Estimates for ideal, clean interfaces

According to ML-predicted r2SCAN+rVV10, L12 Ni3Si(100)/rhombohedral BaSiF6(11-20) (remark: this method failed a lab check: work of separation) has a work of separation of 0.5 J/m². At the ML-predicted r2SCAN+rVV10 level, rock-salt PaN(100)/cubic Ir3Ge7(100) shows a work of separation of 2.57 J/m². According to ML-predicted r2SCAN+rVV10, P213 PdGa(110) on P6/mmm TaB2(10-11) has a work of separation of 2.39 J/m². At the ML-predicted r2SCAN+rVV10 level, hexagonal TiSe(10-10)/monoclinic HgCdO2(11-1) (remark: this method failed a lab check: work of separation) shows a work of separation of 2.57 J/m². At the ML-predicted r2SCAN+rVV10 level, trigonal TiSe2(0001)/WC-type ZrTe(11-20) shows a work of separation of 0.86 J/m². At the ML-predicted r2SCAN+rVV10 level, tetragonal Zr5Te4(110)/orthorhombic SiS2(010) (remark: this method failed a lab check: work of separation) shows a work of separation of 0.39 J/m². At the ML-predicted r2SCAN+rVV10 level, L21 Co2FeAl(100)/cubic ZnS(100) (remark: this method failed a lab check: work of separation) shows a work of separation of 2.29 J/m². At the ML-predicted r2SCAN+rVV10 level, fcc Pt(100)/orthorhombic NbB(010) shows a work of separation of 5.86 J/m². According to ML-predicted r2SCAN+rVV10, hexagonal Mg(0001)/orthorhombic Rb2PtS2(001) (remark: this method failed a lab check: work of separation) has a work of separation of 0.27 J/m². According to ML-predicted r2SCAN+rVV10, hexagonal Pt2Si3(0001)/rhombohedral SrCN2(11-20) (remark: this method failed a lab check: work of separation) has a work of separation of 1.17 J/m². According to ML-predicted r2SCAN+rVV10, α-Ti3AlC2(0001)/tetragonal Ta3B2(100) has a work of separation of 4.37 J/m². According to ML-predicted r2SCAN+rVV10, AuCu3-type TmIn3(110)/cubic Ge(110) (remark: this method failed a lab check: work of separation) has a work of separation of 1.88 J/m².